Estimates from a network trained on simulations for possibly hypothetical materials (not simulated directly):

## Ga3 In7 Li6 Pb6 S24 in I$\bar{4}$
ML-HSE06+D3 results
electronic permittivity: 6.35